Machine-learning estimates, not calculations

When Fe(110) on YB2(10−11) (aluminium diboride structure) is calculated with estimated r²SCAN+rVV10 (remark: this method has passed no lab check, and failed one on pairs that react), the interface separation energy is 3.83 J m⁻².
We ran estimated r²SCAN+rVV10 on ErAuSn(110) covered by Bi2Al4O9(100) and found that its work of separation per unit area is 1.33 J m⁻².
When I41/amd ThSiO4(110) on Cmc21 Si2N2O(100) is calculated with estimated r²SCAN+rVV10, the work of separation per unit area is 2.5 J m⁻².
When TaMoN(001) covered by TaNi3(010) is calculated with estimated r²SCAN+rVV10, the work of separation per unit area is 3.64 J m⁻².